Every entry in this file is a machine-learned estimate of what the listed functional would return, not a calculated or measured result. Some random noise has been added.

ML-estimated r2SCAN predicts the segregation energy (negative when the best interface site is more stable than a site inside the semiconductor) for an extra Zr atom between lattice sites at the buried interface of Nb-covered Ge(111) (remark: an idealized interface) to be about -3.5 eV.
ML-estimated r2SCAN predicts the best-site segregation energy for an extra H atom between lattice sites located at the Si(001)/amorphous Zr0.9Y0.1O1.95 boundary (remark: an idealized interface; a learned potential made the glass) to be -0.5 eV.
In ML-estimated r2SCAN, the dopant segregation energy (positive if the dopant prefers the semiconductor interior to every interface site) associated with an extra N atom between lattice sites in the interfacial region of CaSi/Si(110) (remark: an idealized interface) is -1.7 eV.
The ML-estimated r2SCAN data give the segregation energy (energy change on moving the dopant from inside the semiconductor to its most stable interface site) for the C-on-Ge substitution in the interfacial region of Ni2Si/Ge(111) (remark: an idealized interface) as about -0.2 eV.
ML-estimated r2SCAN puts the segregation energy (minimum dopant energy over interface sites minus its energy within the semiconductor) for the Au interstitial in the interfacial region of HfGa3/Si(110) (remark: an idealized interface) at -3.1 eV.
What does ML-estimated r2SCAN give for the interface segregation energy of the Ti2Pd/Si(110) heterointerface hosting a single Mo interstitial (remark: an idealized interface)? about -2.2 eV.
Using ML-estimated r2SCAN, we find that the segregation energy for a single O interstitial at the Si(001) face beneath a layer of Nb (remark: an idealized interface) is -0.8 eV.
The value we adopt for the ML-estimated r2SCAN best-site segregation energy (interface minus semiconductor interior) of substitutional S on the Si site in the interfacial region of RhSi (FeSi type)/Si(001) (remark: an idealized interface) is about -2.4 eV.
For Os (hcp) on Si(111) with a single Se atom replacing Si at the interface (remark: an idealized interface), the interfacial dopant segregation energy expected from ML-estimated r2SCAN is -2.1 eV.
Method: ML-estimated r2SCAN; property: interfacial segregation energy (energy at the preferred interface site, taking the semiconductor interior as zero); structure: the Pt interstitial at the interface of SiGe(001) with an overlayer of amorphous Si0.6Ca0.4O1.16N0.29 (remark: an idealized interface; a learned potential made the glass); value: -0.94 eV.
When interstitial Ti placed at the amorphous Al0.7Ca0.3O1.35-on-SiGe3(001) interface (remark: an idealized interface; a learned potential made the glass) is treated with ML-estimated r2SCAN, the bulk-to-interface segregation energy is -4.80 eV.
The segregation energy per dopant atom for the Al_Si substitutional defect at the interface of RhSi on Si(001) (remark: an idealized interface), according to ML-estimated r2SCAN, is about -1.6 eV.
Next is the Zr_i defect at the boundary between Si(001) and a film of Zr6FeAl2 (remark: an idealized interface), where ML-estimated r2SCAN puts the minimum segregation energy (interface minus semiconductor interior, at the most favourable site) at about -2.3 eV.
Density functional theory with ML-estimated r2SCAN puts the bulk-to-interface segregation energy for Zn on the Si sublattice at the junction of ScNiGa2 and Si(001) (remark: an idealized interface) at about -1.68 eV.
If ML-estimated r2SCAN is used for the C_Si substitutional defect located at the SiGe3(001)/amorphous Al0.7Ca0.3O1.35 boundary (remark: an idealized interface; a learned potential made the glass), the resulting segregation energy (minimum dopant energy over interface sites minus its energy within the semiconductor) is -1.2 eV.
